Machine-learning estimates, not calculations

[estimated HSE06] 4H-SiC (P63mc), B in place of one C atom paired with a Li_i interstitial (remark: shallow levels aren't counted): transition level below conduction band (+1/0) = 2.94 eV
[ML-estimated HSE06] hexagonal La2O3 (P-3m1), B on La's site next to Ge on La's site (remark: shallow levels aren't counted): charge transition level (+1/-1) below the conduction band minimum = 1.94 eV
[ML-predicted HSE06] monoclinic HfO2, In on Hf's site next to Y on Hf's site (remark: shallow levels aren't counted): distance of the 0/-2 level below the conduction band = 4.56 eV
[ML-HSE06] sinoite (Si2N2O), Se_O substitution paired with a vacancy on the silicon site (remark: shallow levels aren't counted): transition level below conduction band (0/-1) = 3.33 eV
[surrogate HSE06] rhombohedral LaAlO3 (R-3c), Al at a site normally held by O in the first coordination shell of a single Nb atom replacing Al (remark: shallow levels aren't counted): transition level below conduction band (+5/+3) = 2.72 eV
[ML-predicted HSE06] zinc-blende GaAs (F-43m), complex of aluminum in place of one gallium atom and a manganese atom occupying a gallium site (remark: shallow levels aren't counted): transition level below conduction band (0/-1) = 0.98 eV
[ML-HSE06] bixbyite Y2O3, I_O-Ti_Y complex (remark: shallow levels aren't counted): -1/-2 transition level relative to the CBM (downward) = 0.39 eV
[estimated HSE06] HfSiO4 (I41/amd), C in place of one O atom paired with a vacancy on the O site (remark: shallow levels aren't counted): charge transition level (+8/+6) below the conduction band minimum = 6.01 eV
[ML-estimated HSE06] InGaZnO4 (P2/m), Li_Zn-S_O complex, an ordered alloy (remark: shallow levels aren't counted): CBM-referenced depth of ε(+4/+3) = 2.63 eV
[ML-estimated HSE06] germanium, P at a Ge site next to a Li atom at an interstitial site (remark: shallow levels aren't counted): CBM-referenced depth of ε(+2/0) = 0.2 eV
[ML-estimated HSE06] monoclinic ZrO2, nearest-neighbor pair of a W atom occupying a Zr site and Si substituting for Zr (remark: shallow levels aren't counted): charge transition level (-1/-2) below the conduction band minimum = 0.4 eV
[estimated HSE06] diamond, arsenic on the carbon site paired with zinc on the carbon site (remark: shallow levels aren't counted): ε(0/-1) measured down from the conduction band edge = 2.72 eV
[ML-predicted HSE06] α-quartz SiO2, Li interstitial with O at a site normally held by Si as its nearest neighbour (remark: shallow levels aren't counted): depth of the +1/0 level below the CBM = 4.69 eV
[ML-predicted HSE06] α-Al2O3, substitutional Sc on the Al site paired with a single Al vacancy at nearest-neighbour distance (remark: shallow levels aren't counted): E_C − ε(-2/-3) = 6.15 eV
[surrogate HSE06] wurtzite BeO, Li on Be's site next to P on Be's site (remark: shallow levels aren't counted): ε(-2/-4) measured down from the conduction band edge = 0.67 eV
[ML-HSE06] h-BN (P63/mmc), 1NN complex of interstitial Li with O occupying one N site (remark: shallow levels aren't counted): transition level below conduction band (+2/+1) = 3.09 eV
[estimated HSE06] rutile GeO2, substitutional Cu on the Ge site adjacent to a single Ga atom replacing Ge (remark: shallow levels aren't counted): distance of the +1/0 level below the conduction band = 3.71 eV
[estimated HSE06] wurtzite GaN (P63mc), substitutional Na on the Ga site in the first coordination shell of the Ga monovacancy (remark: shallow levels aren't counted): depth of the 0/-1 level below the CBM = 1.85 eV
[ML-predicted HSE06] α-SnO (P4/nmm), single Sr atom replacing Sn next to Co at an interstitial site (remark: shallow levels aren't counted): depth of the +2/+1 level below the CBM = 0.26 eV
[ML-HSE06] Hf0.5Zr0.5O2 in hafnia's polar orthorhombic form, with Hf and Zr in alternate (001) planes, one Se atom in place of a host O atom with interstitial Be as its nearest neighbour (remark: shallow levels aren't counted): CBM-referenced depth of ε(-2/-4) = 0.03 eV
[ML-HSE06] rutile SnO2, As in place of one O atom next to a Cr interstitial (remark: shallow levels aren't counted): +1/0 thermodynamic level below the CBM = 0.07 eV
[estimated HSE06] rutile TiO2 (P42/mnm), sodium atom at an interstitial site beside oxygen replacing a titanium atom (remark: shallow levels aren't counted): depth of the +3/+2 level below the CBM = 2.57 eV
[surrogate HSE06] wurtzite ZnO, Fe on Zn's site next to interstitial H (remark: shallow levels aren't counted): ε(+2/+1) measured down from the conduction band edge = 1.5 eV
[surrogate HSE06] tungstenite (WS2) (P63/mmc), lutetium in place of one tungsten atom next to substitutional zinc on the tungsten sublattice (remark: shallow levels aren't counted): -1/-2 level below the conduction band minimum = 0.58 eV
[ML-estimated HSE06] bixbyite In2O3, O substituting for In paired with a V_In vacancy (remark: shallow levels aren't counted): depth of the -1/-2 level below the CBM = 0.58 eV